## LaIr$_{3}$Si$_{2}$ [Imma]
ML-r2SCAN results
estimated band gap E$_{g}$: 0.00 eV

## IrO$_{2}$(110)/1L-BiOBr
ML-r²SCAN+rVV10 with HSE06 band edges results
remark: this method failed a lab check
Φ$_{Bn}$: 0.07 eV

## Mg2GeO4 [Imma], Fe on Mg's site
ML-DD-RSH-CAM results
remark: further charges may be stable
transition level ε(+/0) measured from the VBM: 4.82 eV

## Cd$_{12}$Sn$_{2}$Se$_{9}$S$_{7}$ [P-43m]
an ML model of an optimally tuned hybrid with spin-orbit coupling results
estimated band gap E$_{g}$: 1.86 eV

## Al$_{4}$Co$_{3}$CuSe$_{4}$O$_{18}$ [Cc]
ML-HSE06 results
estimated band gap E$_{g}$: 2.76 eV

## BaTeF$_{6}$ [Cm]
ML-r²SCAN+rVV10 results
estimated band gap E$_{g}$: 5.39 eV

## non-crystalline Ge-As-Te-Ga (22 at.% As, 19 at.% Te and 18 at.% Ga, balance Ge)
ML-r²SCAN+rVV10 results
remark: a learned potential made the glass
E-modulus: 52.4 GPa

## C$_{18}$H$_{17}$ClN$_{2}$O$_{2}$(0 0 1) slab [P-1], from the bulk band edges
ML-r2SCAN results
ionization potential: 5.28 eV

## VNi$_{3}$(001) [I4/mmm]/In$_{6}$S$_{7}$(100) [P2$_{1}$/m]
ML-r²SCAN+rVV10 with HSE06 band edges results
remark: this method failed a lab check
Φ$_{Bn}$: 0.11 eV

## RbKCuP(2 0 -1) slab [Pm], from the bulk band edges
ML-r2SCAN results
ionization potential: 1.72 eV

## BiAgSe [P2$_{1}$/c]
ML-r²SCAN+rVV10, quasi-harmonic to first order results
r²SCAN orientation-averaged coefficient of linear thermal expansion at 300 K: 15.1 ppm/°C

## Zn2GaVO6 [C2/c]
ML-r2SCAN results
shear elastic modulus: 46.0 GPa